At the ML-r2SCAN meta-GGA level, La6CuAu5 (space group Cmmm, orthorhombic) shows a rms Fermi velocity of 5.58 ×10⁵ m/s.

At the ML-r2SCAN meta-GGA level, Ba2Cr4SnGe (space group Pmmn, orthorhombic) shows a rms Fermi velocity of 3.04 ×10⁵ m/s.

According to ML-r2SCAN meta-GGA, La5ScZn4 (space group P4/mmm) has a rms Fermi velocity of 3.26 ×10⁵ m/s.

According to ML-r2SCAN meta-GGA, GdAg2Cu (space group Fm-3m, cubic) has a rms Fermi velocity of 5.95 ×10⁵ m/s.

At the ML-r2SCAN meta-GGA level, Pd2Pt4SbAs3 (space group P-4m2, tetragonal) shows a rms Fermi velocity of 5.27 ×10⁵ m/s.

At the ML-r2SCAN meta-GGA level, Sr3Pd8Al3 (space group Immm, orthorhombic) shows a rms Fermi velocity of 5.73 ×10⁵ m/s.

According to ML-r2SCAN meta-GGA, Y5SbSe4 (space group I4/mmm, tetragonal) has a rms Fermi velocity of 7.08 ×10⁵ m/s.

At the ML-r2SCAN meta-GGA level, Sc4GaSnN (space group Cmcm, orthorhombic) shows a rms Fermi velocity of 2.99 ×10⁵ m/s.

At the ML-r2SCAN meta-GGA level, ThV4PS9 (space group P4/mmm) shows a rms Fermi velocity of 1.55 ×10⁵ m/s.

At the ML-r2SCAN meta-GGA level, Sr2Rh4GaSn3 (space group P-4m2, tetragonal) shows a rms Fermi velocity of 4.99 ×10⁵ m/s.

According to ML-r2SCAN meta-GGA, Ba3La3Ca2 (space group Immm, orthorhombic) has a rms Fermi velocity of 2.18 ×10⁵ m/s.

At the ML-r2SCAN meta-GGA level, Cu6Ga2Al (space group C2/m, monoclinic) shows a rms Fermi velocity of 10.8 ×10⁵ m/s.

At the ML-r2SCAN meta-GGA level, Ta2Ir5Si (space group P-4m2, tetragonal) shows a rms Fermi velocity of 3.69 ×10⁵ m/s.

According to ML-r2SCAN meta-GGA, EuCu4Sb12 (space group Im-3, cubic) has a rms Fermi velocity of 4.64 ×10⁵ m/s.

At the ML-r2SCAN meta-GGA level, SrPt6Al (space group R-3m, rhombohedral) shows a rms Fermi velocity of 3.79 ×10⁵ m/s.

According to ML-r2SCAN meta-GGA, ScCo2AlTe (space group Cmcm, orthorhombic) has a rms Fermi velocity of 2.95 ×10⁵ m/s.